Rough figures, taken from calculations and perturbed at random

* bixbyite In2O3, Ga replacing an In atom beside substitutional C on the O sublattice: approximate HSE06 (remark: the host may rearrange around C_O(+4)) defect-pair binding energy for C_O(+4) + Ga_In(0) → C_O–Ga_In(+4) 0.68 eV